Estimated by a model fitted to DFT

Rh(100) deposited on SrPd₅(101̄0) by ML-estimated r²SCAN+rVV10 -> work of separation 3.6 J m-2
P-6m2 WC(10-10) on Pm-3m TbMg(100) by ML-estimated r²SCAN+rVV10 -> work of separation 3.9 J m-2
ZrGeO₄(001) deposited on Ca₄Sb₂O(001) by ML-estimated r²SCAN+rVV10 -> work of separation 0.8 J m-2
YGa₂(101̄1) deposited on Cu₃TaSe₄(110) by ML-estimated r²SCAN+rVV10 (remark: this method failed a lab check: work of separation) -> work of separation 1.1 J m-2
NaYS₂(0001) deposited on YPO₄(100) by ML-estimated r²SCAN+rVV10 -> work of separation 0.4 J m-2
I41/amd WB(112) on Pm-3m LuMg(110) by ML-estimated r²SCAN+rVV10 -> work of separation 3.4 J m-2
La₂BiO₂(103) deposited on TiO(001) by ML-estimated r²SCAN+rVV10 -> work of separation 1.9 J m-2
SrZnO₂(001) deposited on Sm₂O₂Te(101) by ML-estimated r²SCAN+rVV10 -> work of separation 1.2 J m-2
NdZn(110) deposited on Ba₂CaWO₆(112) by ML-estimated r²SCAN+rVV10 (remark: this method failed a lab check: work of separation) -> work of separation 1.5 J m-2
Hf₃Si₂(100) deposited on LaTe(100) by ML-estimated r²SCAN+rVV10 -> work of separation 1.6 J m-2
film of Co(0001) on LaAlO₃(112̄0) (rhombohedral perovskite type) by ML-estimated r²SCAN+rVV10 (remark: this method failed a lab check: a work of adhesion's change between two substrates) -> work of separation 1.4 J m-2
P6/mmm HfB2(10-11) on Fd-3m LuRh2(111) by ML-estimated r²SCAN+rVV10 -> work of separation 4.5 J m-2
Zr₃Al₃C₅(0001) deposited on TiO₂(110) (P4₂/mnm) by ML-estimated r²SCAN+rVV10 (remark: this method failed a lab check: work of separation) -> work of separation 2.1 J m-2
Ra(110) deposited on Ni₃Sn₄(001) by ML-estimated r²SCAN+rVV10 -> work of separation 1.5 J m-2
NiF₂(110) deposited on SiGe(110) by ML-estimated r²SCAN+rVV10 -> work of separation 1.1 J m-2
MgAg(110) deposited on RuSb₂(110) by ML-estimated r²SCAN+rVV10 (remark: this method failed a lab check: work of separation) -> work of separation 1.6 J m-2
Be(0001) deposited on SrO(100) by ML-estimated r²SCAN+rVV10 (remark: this method failed a lab check: work of separation) -> work of separation 0.7 J m-2
Ir₃Si₄(100) deposited on MgSe(100) by ML-estimated r²SCAN+rVV10 (remark: this method failed a lab check: work of separation) -> work of separation 0.9 J m-2
Pt₂Si₃(0001) deposited on Ta₅Si₃(110) by ML-estimated r²SCAN+rVV10 -> work of separation 3.6 J m-2
TiSi(110) deposited on Cs₂PtCl₆(110) by ML-estimated r²SCAN+rVV10 (remark: this method failed a lab check: work of separation) -> work of separation 1.1 J m-2
K₂PtS₂(011) deposited on LiI(100) by ML-estimated r²SCAN+rVV10 -> work of separation 0.2 J m-2
Mo₂GaC(101̄2) deposited on VB₂(101̄1) by ML-estimated r²SCAN+rVV10 -> work of separation 2.8 J m-2
Rh(111) on Sr-ended SrSnO3(010) (orthorhombic perovskite structure) by ML-estimated r²SCAN+rVV10 (remark: this method failed a lab check: a work of adhesion's change between two substrates) -> work of separation 1.1 J m-2
LaCu₂(0001) deposited on Ga(100) by ML-estimated r²SCAN+rVV10 -> work of separation 2.5 J m-2
I41/amd ScPO4(110) on R-3m LiRhO2(10-14) by ML-estimated r²SCAN+rVV10 -> work of separation 1 J m-2
SrNb₄O₆(001) deposited on CoPt(001) by ML-estimated r²SCAN+rVV10 -> work of separation 1.8 J m-2
Tm(0001) deposited on RbN₃(100) by ML-estimated r²SCAN+rVV10 (remark: this method failed a lab check: work of separation) -> work of separation 1.4 J m-2
Im-3m Mo(110) on P-3m1 Ge2Sb2Te5(0001) by ML-estimated r²SCAN+rVV10 (remark: this method failed a lab check: work of separation) -> work of separation 2.2 J m-2
Pb(111) on Hf-ended SrHfO3(010) (orthorhombic perovskite structure) by ML-estimated r²SCAN+rVV10 (remark: this method failed a lab check: a work of adhesion's change between two substrates) -> work of separation 0.6 J m-2
film of Fe(110) on Ti-ended CaTiO₃(010) (orthorhombic perovskite type) by ML-estimated r²SCAN+rVV10 (remark: this method failed a lab check: a work of adhesion's change between two substrates) -> work of separation 2 J m-2
Pm-3m MgAu(111) on I4mm BaSrTi2O6(110) [perovskite (100)] by ML-estimated r²SCAN+rVV10 (remark: this method failed a lab check: work of separation) -> work of separation 1.7 J m-2
Amm2 BaTiO3(100) on F-43m GaP(110) by ML-estimated r²SCAN+rVV10 -> work of separation 0.7 J m-2